These calculated values have been blurred a little, so none is exact

{"compound": "bixbyite In2O3", "space_group": "Ia-3", "system": "Zr(In)–Zr(In) complex", "method": "approximate hybrid DFT (HSE06)", "complex binding energy (energy released on pairing) for neutral pair from neutral constituents [eV]": -0.45}
{"compound": "monoclinic HfO2", "space_group": "P21/c", "system": "Sc(Hf)–N(O) complex", "method": "approximate hybrid DFT (HSE06)", "remark": "the host may rearrange around N_O(+3)", "complex binding energy (energy released on pairing) for N(O) (q = +3) + Sc(Hf) (q = -1) → (N(O)-Sc(Hf)) (q = +2) [eV]": 1.42}
{"compound": "4H-SiC", "system": "S(C)–Mg(Si) complex", "method": "approximate hybrid DFT (HSE06)", "complex binding energy (energy released on pairing) for EF at midgap [eV]": 2.26}
{"compound": "monoclinic ZrO2", "space_group": "P21/c", "system": "Ga on Zr's site next to Ti on Zr's site", "method": "approximate hybrid DFT (HSE06)", "remark": "the host may rearrange around Ga_Zr–Ti_Zr(+1); the host may rearrange around Ga_Zr(+1)", "complex binding energy (energy released on pairing) for Ga(Zr) (q = +1) + Ti(Zr) (q = 0) → (Ga(Zr)-Ti(Zr)) (q = +1) [eV]": 0.18}
{"compound": "GaN", "system": "Li(Ga)–B(Ga) complex", "method": "approximate hybrid DFT (HSE06)", "remark": "the host may rearrange around B_Ga–Li_Ga(+2)", "complex binding energy (energy released on pairing) for B(Ga) (q = +1) + Li(Ga) (q = +1) → (B(Ga)-Li(Ga)) (q = +2) [eV]": 1.09}
{"compound": "HfZrO4", "space_group": "Pc", "system": "Ti(Hf)–C(O) complex, an ordered alloy", "method": "approximate hybrid DFT (HSE06)", "remark": "some electrons of C_O–Ti_Hf(-3) may be the host's own", "complex binding energy (energy released on pairing) for C(O) (q = -2) + Ti(Hf) (q = -1) → (C(O)-Ti(Hf)) (q = -3) [eV]": -0.62}
{"compound": "α-Al2O3", "system": "N(O)–Ga(Al) complex", "method": "approximate hybrid DFT (HSE06)", "complex binding energy (energy released on pairing) for Ga(Al) (q = 0) + N(O) (q = +2) → (Ga(Al)-N(O)) (q = +2) [eV]": 0.17}